Estimates for ideal, clean interfaces

crystal	method	remark	interfacial work of separation [J m-2]
SrSn(010) (Cmcm)/TiB(001) (Pnma) interface	ML-r2SCAN+rVV10	-	1.68
Im-3m Fe(100) on Pnma CaZrO3(010)	ML-r2SCAN+rVV10	this method failed a lab check: work of separation	2.1
MgCu2(110) (Fd-3m)/BaBiO3(10-1) (C2/m) interface	ML-r2SCAN+rVV10	this method failed a lab check: work of separation	2.64
SrSe(100) (Fm-3m)/AlInAs2(100) (P-4m2) [zincblende (110)] interface	ML-r2SCAN+rVV10	-	0.41
RuAl(100) (Pm-3m)/ScAuSn(100) (F-43m) interface	ML-r2SCAN+rVV10	this method failed a lab check: work of separation	3.76
TbTe(100) (Fm-3m)/Ti3AlN(100) (Pm-3m) interface	ML-r2SCAN+rVV10	-	1.4
W(111) (Pm-3n)/BaGeF6(11-20) (R-3m) interface	ML-r2SCAN+rVV10	this method failed a lab check: work of separation	1.09
Rh(100) (Fm-3m)/KTbS2(10-14) (R-3m) interface	ML-r2SCAN+rVV10	this method failed a lab check: work of separation	1.86
CoPt(100) (P4/mmm)/VN(100) (Fm-3m) interface	ML-r2SCAN+rVV10	-	3.06
Pm-3m YPt3(100) on Fm-3m BaTe(100)	ML-r2SCAN+rVV10	this method failed a lab check: work of separation	1.56
TiO(001) (C2/m)/Sn(110) (I4_1/amd) interface	ML-r2SCAN+rVV10	-	1.62
V(110) on YPO4(100) (zircon structure)	ML-r2SCAN+rVV10	this method failed a lab check: a work of adhesion's change between two substrates	1.28
Ce(001)/VN(110) stack	ML-r2SCAN+rVV10	this method has passed no lab check, and failed one on pairs that react	3.68
P63/mmc Co(10-10) on I41/a SrZnF4(001)	ML-r2SCAN+rVV10	this method failed a lab check: work of separation	0.94
Ta3Al2C(100) (P4_132)/ScNi2(100) (Fd-3m) interface	ML-r2SCAN+rVV10	-	4.44
Hf5Si3(10-10) (P6_3/mcm)/Mg(10-10) (P6_3/mmc) interface	ML-r2SCAN+rVV10	-	2.47